# Estimates from a network trained on simulations for known or invented materials

crystal; theory; remark; result
La₀.₅Y₀.₅Al₀.₅In₀.₅O₃/AgNbO₃ heterojunction on BaHf₀.₅Sn₀.₅O₃(001); an ML model of a dielectric-dependent hybrid+SOC; this method failed a lab check; valence band offset ΔEv (positive if lower in AgNbO₃) -0.90 eV
SrSn₀.₅Hf₀.₅O₃/Y₀.₅La₀.₅ScO₃ heterojunction on KNbO₃(001); an ML model of a dielectric-dependent hybrid+SOC; this method failed a lab check; valence band offset ΔEv (positive if lower in La₀.₅Y₀.₅ScO₃) -0.74 eV
β-In₀.₅Al₁.₅O₃/β-Ga₁.₅Al₀.₅O₃ heterojunction on β-Ga₂O₃(2̄01); an ML model of a dielectric-dependent hybrid+SOC; this method failed a lab check; valence band offset ΔEv (positive if lower in β-Al₀.₅Ga₁.₅O₃) -0.03 eV
SrTi0.75Ge0.25O3/KNb0.75Sb0.25O3 on KTaO3(001); an ML model of a dielectric-dependent hybrid+SOC; this method failed a lab check; valence band offset ΔEv (positive if lower in KNb₀.₇₅Sb₀.₂₅O₃) 0.38 eV
BiGaO₃/LaIn₀.₅Ga₀.₅O₃ heterojunction on SrHfO₃(001); an ML model of a dielectric-dependent hybrid+SOC; this method failed a lab check; valence band offset ΔEv (positive if lower in LaGa₀.₅In₀.₅O₃) 0.90 eV
PbSnO3/LaSc0.25In0.75O3 on Sr0.5Pb0.5SnO3(001); an ML model of a dielectric-dependent hybrid+SOC; this method failed a lab check; valence band offset ΔEv (positive if lower in LaSc₀.₂₅In₀.₇₅O₃) 0.48 eV
β-Al0.75Ga1.25O3/β-Al1.5Ga0.5O3 on β-AlGaO3(010); an ML model of a dielectric-dependent hybrid+SOC; this method failed a lab check; valence band offset ΔEv (positive if lower in β-Al₁.₅Ga₀.₅O₃) 0.16 eV
β-Al₀.₅In₀.₂₅Ga₁.₂₅O₃/β-AlGaO₃ heterojunction on β-Al₀.₂₅Ga₁.₇₅O₃(010); an ML model of a dielectric-dependent hybrid+SOC; this method failed a lab check; valence band offset ΔEv (positive if lower in β-AlGaO₃) 0.12 eV